- YSiTe<sub>3</sub> (space group P2<sub>1</sub>/m): ML-r2SCAN+rVV10 elastic modulus 29.8 GPa